ML estimates for real and hypothetical materials:

* Ga₆V₂La in Immm, No. 71: ML-DFT-r2SCAN formation energy -0.39 eV/atom
* KTe₂O₆ in P3̄1m, No. 162: ML-DFT-r2SCAN formation energy -1.20 eV/atom
* ZnAu3Te4 in P-43m: ML-r2SCAN+rVV10 formation energy -0.07 eV/atom
* Rh₁₀Ni₃Co₅Cr₆ in I4/mmm, No. 139: ML-DFT-r2SCAN formation energy -0.04 eV/atom
* Cr18Si5O33(CH3)5(BO3) in R3: ML-r2SCAN+U+rVV10 formation energy -1.78 eV/atom
* Rb3YV2O8 in P-1: ML-DFT-r2SCAN formation energy -2.79 eV/atom
* Cu₃Sr₃Na₂Ba₂S₅F₅ in P4/nmm, No. 129: ML-DFT-r2SCAN formation energy -2.51 eV/atom
* Fe4GeSi7 in P-43m: ML-DFT-r2SCAN formation energy -0.06 eV/atom